Na2WO3 [P2_1/c] | ML-r²SCAN | elastic constant (C44) 58.7 GPa
Rh3InGa2 [P4/mmm] | ML-r²SCAN | elastic constant (C44) 85.1 GPa
GaRu6Mg [P4/mmm] | ML-r²SCAN | elastic constant (C44) 124.1 GPa
MgNiCo2O6 [P-1] | ML-r2SCAN+U | elastic constant (C44) 56.5 GPa